| Compound | Space group | Functional | 550 nm reflectance [%] |
|---|---|---|---|
| V₈Se₃S₄ | #12 | ML-r2SCAN | 41.7 |
| LaIrAsN | #129 | ML-r2SCAN | 35.5 |
| Hf₂In₃S₂ | #12 | ML-r2SCAN+rVV10 | 54.3 |
| Ba₂Pd₆SnAs | #166 | ML-r2SCAN | 49.5 |